At the ML-r²SCAN level, the (110) surface of Sc2NiAg in Fm-3m shows an E_vac − EF of 3.58 eV.